Task: estimate the ML-r²SCAN+rVV10 with HSE06 band edges result for the Cmcm InI(001)/P3̄m1 ZrS₂(0001) interface.
Answer: valence offset (film less substrate) 1.47 eV

Task: estimate the ML-r²SCAN+rVV10 with HSE06 band edges result for the Fm3̄m ZrO₂(111)/F4̄3m CdS(110) interface.
Answer: valence offset (film less substrate) -1.44 eV

Task: estimate the ML-r²SCAN+rVV10 with HSE06 band edges result for the Pm3̄m SrMnO₃(110)/Fd3̄m ZnCr₂O₄(110) interface, fit 2.
Answer: valence offset (film less substrate) -0.35 eV

Q: What does ML-r²SCAN+rVV10 with HSE06 band edges give for P4/nmm SnO(001) on F-43m ThNiSn(110), fit 2?
A: The valence offset (film less substrate) is 0.02 eV.

Task: estimate the ML-r²SCAN+rVV10 with HSE06 band edges result for the Pnma YAlO₃(100)/F4̄3m BN(110) interface.
Answer: valence offset (film less substrate) -2.14 eV

Q: What does ML-r²SCAN+rVV10 with HSE06 band edges give for the Fm3̄m KF(100)/I4̄2m Cu₂CdSiTe₄(001) interface?
A: The valence offset (film less substrate) is -4.42 eV.

Task: estimate the ML-r²SCAN+rVV10 with HSE06 band edges result for the I4/mmm Bi₂O₂Se(101)/P3̄1m SrSb₂O₆(112̄0) interface.
Answer: valence offset (film less substrate) 2.72 eV

Q: What does ML-r²SCAN+rVV10 with HSE06 band edges give for the P3̄m1 MgAl₂C₂(0001)/I4̄ Cu₂ZnGeTe₄(001) interface?
A: The valence offset (film less substrate) is -0.18 eV.

Task: estimate the ML-r²SCAN+rVV10 with HSE06 band edges result for the Fm3̄m BaF₂(111)/Pmn2₁ Cu₂CdSiSe₄(110) interface.
Answer: valence offset (film less substrate) -4.28 eV

Q: What does ML-r²SCAN+rVV10 with HSE06 band edges give for the Fm3̄m SrO(100)/R3̄m Sr₂NBr(101̄4) interface?
A: The valence offset (film less substrate) is -1.75 eV.

Q: What does ML-r²SCAN+rVV10 with HSE06 band edges give for the P6₃/mmc MoSe₂(0001)/Ima2 Sr₂In₂O₅(100) interface?
A: The valence offset (film less substrate) is -0.08 eV.

Q: What does ML-r²SCAN+rVV10 with HSE06 band edges give for the C2/m Ga₂O₃(100)/P6₃mc ZnS(101̄0) [4H polytype] interface, fit 3?
A: The valence offset (film less substrate) is -1.85 eV.